Learned estimates of DFT results for known or invented materials (not calculations)

When the Cr2NiPt3 (132) surface [Cmmm] is calculated with ML-r2SCAN, the work function Φ is 4.85 eV. When Er2H25C20S2N3O24 [P-1] is calculated with ML-r2SCAN+rVV10 (remark: 4f levels left out), the predicted electronic band gap is 2.94 eV.